Task: estimate the ML-DD-r2SCANH with spin-orbit coupling result for Ga3ScO6 (P-1).
Answer: difference between the lowest direct and fundamental band gaps (E_dir − Eg) in DD-r2SCANH 0.02 eV